Neural-network predictions (not simulated directly):

Compound; Method; Remark; Work of separation [J/m²]
ZnSiO3 (100)/SnO2 (101) interface; ML-r2SCAN+rVV10; this method failed a lab check; 1.55
Pb (100)/CuAlSe2 (110) interface; ML-r2SCAN+rVV10; this method failed a lab check; 0.47
P3112 V6C5(0001) on I4/mcm Mo2B(101); ML-r2SCAN+rVV10; this method failed a lab check; 5.53
ZnSnF6 (01-12)/AlGaN2 (010) [wurtzite (10-10)] interface; ML-r2SCAN+rVV10; this method failed a lab check; 1.22
SrTiO3 (110)/SrTiO3 (100) interface; ML-r2SCAN+rVV10; this method failed a lab check; 1.76
AgI (110)/FePt (001) interface, coincidence cell 3; ML-r2SCAN+rVV10; this method failed a lab check; 1.57
Pd (100)/Ga2Se3 (010) interface; ML-r2SCAN+rVV10; this method failed a lab check; 2.01
Fm-3m Ag(100) on C2/m Ga2O3(100); ML-r2SCAN+rVV10; this method failed a lab check; 0.75
P4/mmm TiAl(110) on Pm-3m LaPd3(100); ML-r2SCAN+rVV10; this method failed a lab check; 4.21
ZrOS (100)/MgSiN2 (010) interface; ML-r2SCAN+rVV10; this method failed a lab check; 2.52
YGa2 (10-11)/CdCN2 (01-12) interface; ML-r2SCAN+rVV10; this method failed a lab check; 1.06
MgF2 (100)/TiC (100) interface; ML-r2SCAN+rVV10; this method failed a lab check; 0.61
SnF3 (111)/CrSBr (001) interface; ML-r2SCAN+rVV10; this method failed a lab check; 0.12
TiTc (100)/Hf2S (10-12) interface; ML-r2SCAN+rVV10; this method failed a lab check; 4.93
CuAlTe2 (001)/Mg2V2O7 (001) interface; ML-r2SCAN+rVV10; this method failed a lab check; 0.22
SrPd5 (10-10)/KNdS2 (10-14) interface; ML-r2SCAN+rVV10; this method failed a lab check; 1.49
SrSe (100)/Cu (111) interface, coincidence cell 2; ML-r2SCAN+rVV10; this method failed a lab check; 1.06
ZrTe2 (0001)/Co2Si (001) interface; ML-r2SCAN+rVV10; this method failed a lab check; 1.07
ErAs (100)/Bi2Te3 (0001) interface; ML-r2SCAN+rVV10; this method failed a lab check; 0.46
InGaAs2 (100) [zincblende (110)]/ScPtSb (110) interface, coincidence cell 2; ML-r2SCAN+rVV10; this method failed a lab check; 1.52
P-6m2 NbN(10-11) on P6/mmm ZrB2(11-20), fit 4; ML-r2SCAN+rVV10; this method failed a lab check; 4.46
NiSb (10-10)/Nb5Te4 (110) interface, coincidence cell 4; ML-r2SCAN+rVV10; this method failed a lab check; 0.76
AgCu2PS4 (110)/Cu (100) interface, coincidence cell 3; ML-r2SCAN+rVV10; this method failed a lab check; 1.28
IrF3 (10-14)/SnS2 (0001) interface; ML-r2SCAN+rVV10; this method failed a lab check; 0.96